MgWAg2 [P2/m, No. 10]; ML-r2SCAN meta-GGA; K0: 109 GPa
crystalline HfNbC2 on amorphous HfO2, with 7 interfacial O atoms per nm²; ML-r2SCAN meta-GGA (remark: a learned potential made the glass; this method failed a lab check); effective work function: 3.77 eV
BaMgC(001) [P4/nmm, No. 129]; ML-r2SCAN meta-GGA; γ_surf: 0.16 J/m^2
CaPb2Se3 [Immm, No. 71]; ML-r2SCAN+rVV10; effective mass (holes): 0.265 m_e
monolayer ZrS2 on Tl(10-10); ML-r2SCAN+rVV10; work of separation without relaxation: 0.56 J/m^2
non-crystalline La2O3-ZrO2-SiO2-ZnO (molar ratio 30.7:28.8:22.2:18.3); ML-r2SCAN+rVV10 (remark: a learned potential made the glass); formation energy: -3.40 eV/atom
Ni(111) on LaGaO3(010) (orthorhombic perovskite structure); ML-r2SCAN+rVV10 with HSE06 band edges; electron injection barrier: 2.88 eV
Zr2CaCo2 [Immm, No. 71]; ML-r2SCAN meta-GGA; rigidity modulus: 32.3 GPa
Rb2SnSb2Se6 [P-3]; ML-r2SCAN meta-GGA; formation enthalpy: -0.72 eV/atom
Gd8GaIn7O24(01-1) [P-1, No. 2]; ML-r2SCAN meta-GGA; γ_surf: 1.23 J/m^2
YPt12Ga21Sb2(0001) [R-3, No. 148]; an ML model of the study of adsorption in HSE06+D4 (starting from r2SCAN's structures); E_ads(H) from HSE06+D4: -0.22 eV
Ag2CdSiTeSe3 [Cm, No. 8], point defect Li_{Cd}; ML-HSE06 hybrid DFT (remark: further charges may be stable); (−/0) defect level above the top of the valence band: 0.06 eV
film of CaAg(001) [Cmcm] on BaTiO3(010) [Amm2]; ML-r2SCAN+rVV10 with HSE06 band edges (remark: this method failed a lab check); electron injection barrier: 0.18 eV
BeAlAs2(110) [I-42d, No. 122], from the bulk band edges; ML-r2SCAN meta-GGA; ionization energy: 5.45 eV
TiNbSbO6 [P-1, No. 2]; ML-r2SCAN meta-GGA; estimated electronic band gap: 2.61 eV
non-crystalline Ta0.54Si0.46O2.1N0.11; ML-HSE06 hybrid DFT (remark: a learned potential made the glass); estimated Eg including tail states: 4.34 eV